Estimated by a model fitted to DFT

orthorhombic YGe(010) grown on hexagonal Tm(10$\bar{1}$1) was studied in ML-r²SCAN+rVV10, where its work of separation W$_{sep}$ equals 2.43 J m⁻².

cubic Nb$_{3}$Sn(111) grown on pyrochlore Bi$_{2}$Ir$_{2}$O$_{7}$(111) was studied in ML-r²SCAN+rVV10, where its work of separation W$_{sep}$ equals 3.58 J m⁻².

Within ML-r²SCAN+rVV10, orthorhombic Ni$_{2}$Ge(101) grown on fluorite-type PtIn$_{2}$(111) is found to have a work of separation W$_{sep}$ of 2.04 J m⁻².

Within ML-r²SCAN+rVV10, the Pt$_{3}$Sn(111)/RuO$_{2}$(110) interface (remark: this method has passed no lab check, and failed one on pairs that react) is found to have a work of separation W$_{sep}$ of 1.64 J m⁻².

Within ML-r²SCAN+rVV10, orthorhombic V$_{6}$Si$_{5}$(010) grown on tetragonal XeIF$_{7}$(001) (remark: this method failed a lab check: work of separation) is found to have a work of separation W$_{sep}$ of 2.25 J m⁻².

Within ML-r²SCAN+rVV10, tetragonal YSi$_{2}$(103) grown on cubic Si(100) (remark: this method failed a lab check: work of separation) is found to have a work of separation W$_{sep}$ of 1.81 J m⁻².

Within ML-r²SCAN+rVV10, hexagonal TaSi$_{2}$(10$\bar{1}$0) grown on rhombohedral CuRhO$_{2}$(10$\bar{1}$4) (remark: this method failed a lab check: work of separation) is found to have a work of separation W$_{sep}$ of 3.59 J m⁻².

rhombohedral ScBO$_{3}$(10$\bar{1}$4) grown on SiO$_{2}$(100) (I$\bar{4}$2d) was studied in ML-r²SCAN+rVV10, where its work of separation W$_{sep}$ equals 2.29 J m⁻².

cubic AcH$_{2}$(110) grown on monoclinic Nb$_{2}$Se$_{3}$(10$\bar{1}$) was studied in ML-r²SCAN+rVV10, where its work of separation W$_{sep}$ equals 1.46 J m⁻².

Within ML-r²SCAN+rVV10, the Na(110)/YSi(111) interface (remark: this method has passed no lab check, and failed one on pairs that react) is found to have a work of separation W$_{sep}$ of 0.83 J m⁻².

Within ML-r²SCAN+rVV10, fcc Au(110) grown on cubic KZnF$_{3}$(100) (remark: this method failed a lab check: work of separation) is found to have a work of separation W$_{sep}$ of 0.71 J m⁻².

Within ML-r²SCAN+rVV10, the Mo(110)/LaInO$_{3}$(010) interface (remark: this method failed a lab check: a work of adhesion's change between two substrates) is found to have a work of separation W$_{sep}$ of 2.87 J m⁻².

Within ML-r²SCAN+rVV10, the La(001)/rutile-type SiO$_{2}$(100) interface (remark: this method failed a lab check: a work of adhesion's change between two substrates) is found to have a work of separation W$_{sep}$ of 0.81 J m⁻².

tetragonal FePt(001) grown on cubic CoSi(110) was studied in ML-r²SCAN+rVV10, where its work of separation W$_{sep}$ equals 4.03 J m⁻².

Within ML-r²SCAN+rVV10, rhombohedral PtTe(0001) grown on tetragonal Sr$_{2}$Nb$_{5}$O$_{9}$(001) is found to have a work of separation W$_{sep}$ of 1.1 J m⁻².

Within ML-r²SCAN+rVV10, the Y(0001)/Ta$_{2}$C(0001) interface (remark: this method has passed no lab check, and failed one on pairs that react) is found to have a work of separation W$_{sep}$ of 3.38 J m⁻².